Estimates, from a fitted model

Table. ML-estimated forbidden gap [eV].
Ca3CrMoO12Si3: 2.96
monoclinic LaPS3 (space group C2/m): 3.01
Tl0.25Rb0.75InTe2 (space group I-42d): 1.36
Ba4Cl2Pd3S9: 1.45
Hg0.99Fe0.01S: 1.66
BiBr6Cs2Li: 2.75
Nd4Se4Te3: 0.90
Rb2In3AgSe6: 1.71